Surrogate-model predictions

Task: estimate the estimated r²SCAN+rVV10 result for Li-terminated LiAlO2(101) with a Zn(0001) overlayer (remark: this method failed a lab check: a work of adhesion's change between two substrates).
Answer: work of separation (WoS) 0.6 J m-2

Task: estimate the estimated r²SCAN+rVV10 result for P63/mmc Hf(0001) on P63mc ZnO(0001)A (remark: this method failed a lab check: work of separation).
Answer: work of interfacial separation 5.4 J m-2

Q: What does estimated r²SCAN+rVV10 give for SiC(100) (F-43m) on tetragonal CuPN2(101)?
A: The work of interfacial separation is 3.46 J m-2.

Q: What does estimated r²SCAN+rVV10 give for Cr(110) on Mo-ended Mo3Si(110) (A15 structure) (remark: this method has passed no lab check, and failed one on pairs that react)?
A: The work of separation (WoS) is 4.49 J m-2.

Q: What does estimated r²SCAN+rVV10 give for tetragonal Ni3P(100) on orthorhombic As2O5(100) (remark: this method failed a lab check: work of separation)?
A: The work of interfacial separation is 2.26 J m-2.

Q: What does estimated r²SCAN+rVV10 give for cubic SrHg(111) on cubic Ag(111)?
A: The work of interfacial separation is 1.54 J m-2.

Q: What does estimated r²SCAN+rVV10 give for tetragonal SnO2(110) on trigonal ZrSe2(0001)?
A: The work of interfacial separation is 0.32 J m-2.

Task: estimate the estimated r²SCAN+rVV10 result for trigonal Sb2Te(0001) on rhombohedral RbLaO2(0001) (remark: this method failed a lab check: work of separation).
Answer: work of interfacial separation 0.3 J m-2

Task: estimate the estimated r²SCAN+rVV10 result for hexagonal Re(10-10) on orthorhombic Rb2ZnCl4(011) (remark: this method failed a lab check: work of separation).
Answer: work of interfacial separation 0.56 J m-2

Task: estimate the estimated r²SCAN+rVV10 result for tetragonal Hf5Te4(110) on cubic TiW(110) [bcc (110)].
Answer: work of interfacial separation 2.24 J m-2

Q: What does estimated r²SCAN+rVV10 give for Im-3m Nb(100) on P4/mmm TiAlN2(001) [rock salt (100)]?
A: The work of interfacial separation is 3.29 J m-2.

Task: estimate the estimated r²SCAN+rVV10 result for cubic Mo(100) on tetragonal CoGa3(001).
Answer: work of interfacial separation 4.35 J m-2

Q: What does estimated r²SCAN+rVV10 give for cubic PbTiO3(100) on tetragonal Sm2O2Te(102)?
A: The work of interfacial separation is 1.76 J m-2.

Q: What does estimated r²SCAN+rVV10 give for orthorhombic CoAsS(010) on tetragonal Ga2AsP(001) [zincblende (100)]?
A: The work of interfacial separation is 1.13 J m-2.

Task: estimate the estimated r²SCAN+rVV10 result for tetragonal NbP(001) on rhombohedral AgInO2(01-12) (remark: this method failed a lab check: work of separation).
Answer: work of interfacial separation 2.84 J m-2

Task: estimate the estimated r²SCAN+rVV10 result for orthorhombic Ru2Si(001) on orthorhombic Sr2Si(100) (remark: this method failed a lab check: work of separation).
Answer: work of interfacial separation 1.95 J m-2

Task: estimate the estimated r²SCAN+rVV10 result for Al-terminated Ti2AlC(0001) with a Sr(001) overlayer (remark: this method has passed no lab check, and failed one on pairs that react).
Answer: work of separation (WoS) 1.24 J m-2

Task: estimate the estimated r²SCAN+rVV10 result for cubic VRh3(100) on hexagonal Re(10-10).
Answer: work of interfacial separation 5.82 J m-2

Task: estimate the estimated r²SCAN+rVV10 result for tetragonal ZrO2(101) on orthorhombic Ba2ZnAs2(010).
Answer: work of interfacial separation 0.69 J m-2

Q: What does estimated r²SCAN+rVV10 give for I4/mmm MoSi2(101) on F-43m GaSb(110) (remark: this method failed a lab check: work of separation)?
A: The work of interfacial separation is 1.49 J m-2.

Q: What does estimated r²SCAN+rVV10 give for C2/m Nb2Se(100) on P3121 Se(10-10) (remark: this method failed a lab check: work of separation)?
A: The work of interfacial separation is 1.59 J m-2.

Q: What does estimated r²SCAN+rVV10 give for trigonal IrGe4(10-11) on hexagonal InGaO3(0001) (remark: this method failed a lab check: work of separation)?
A: The work of interfacial separation is 1.12 J m-2.

Q: What does estimated r²SCAN+rVV10 give for tetragonal Y2BiO2(101) on cubic Ge(111) (remark: this method failed a lab check: work of separation)?
A: The work of interfacial separation is 1.36 J m-2.

Task: estimate the estimated r²SCAN+rVV10 result for orthorhombic V3B4(001) on cubic PbS(100) (remark: this method failed a lab check: work of separation).
Answer: work of interfacial separation 2.36 J m-2

Task: estimate the estimated r²SCAN+rVV10 result for P-3m1 Sb2Te(0001) on P63/mmc TaS2(0001).
Answer: work of interfacial separation 0.43 J m-2

Task: estimate the estimated r²SCAN+rVV10 result for trigonal ThCu2P2(0001) on cubic BeTe(111)A.
Answer: work of interfacial separation 1 J m-2

Q: What does estimated r²SCAN+rVV10 give for cubic Cr3Si(100) on cubic Cu15Si4(100)?
A: The work of interfacial separation is 3.84 J m-2.

Task: estimate the estimated r²SCAN+rVV10 result for Ta2Si(101) with a Cu(111) overlayer (remark: this method has passed no lab check, and failed one on pairs that react).
Answer: work of separation (WoS) 3.47 J m-2

Q: What does estimated r²SCAN+rVV10 give for cubic LuN(100) on cubic Ca2Ta2O7(100)?
A: The work of interfacial separation is 1.01 J m-2.

Task: estimate the estimated r²SCAN+rVV10 result for tetragonal V3B2(110) on tetragonal CoSn2(101).
Answer: work of interfacial separation 3.86 J m-2

Q: What does estimated r²SCAN+rVV10 give for cubic PdSb2(100) on tetragonal WB(001)?
A: The work of interfacial separation is 1.76 J m-2.

Task: estimate the estimated r²SCAN+rVV10 result for P-62m TaN(10-11) on P63/mcm Hf5Si3(10-10).
Answer: work of interfacial separation 3.81 J m-2